Q: What does ML-r²SCAN give for GeO8Zr3 in C2, no. 5?
A: The shear modulus is 67 GPa.

Q: What does ML-r²SCAN give for Al4N5Rh in P-4m2, no. 115?
A: The shear modulus is 103 GPa.

Task: estimate the ML-r²SCAN result for B2CLa2Ru2 in C2/m, no. 12.
Answer: shear modulus 49 GPa

Task: estimate the ML-r²SCAN result for AgAu4In in Cmmm, no. 65.
Answer: shear modulus 19 GPa

Task: estimate the ML-r²SCAN result for Ga2OTa6 in Fm-3m, no. 225.
Answer: shear modulus 61 GPa

Q: What does ML-r²SCAN give for FeMg3Te4 in P-43m, no. 215?
A: The shear modulus is 12 GPa.

Q: What does ML-r²SCAN give for KFe2P4 in I4/mmm?
A: The shear modulus is 60 GPa.

Task: estimate the ML-r²SCAN result for AuCuInZn in F-43m, no. 216.
Answer: shear modulus 17 GPa